Calculated results with some random noise added

Within approximate r²SCAN, interstitial P diffusion in orthorhombic hafnia (Pca21) (polar orthorhombic, singly negative) is found to have a migration barrier height along [1 0 0] of 0.4 eV.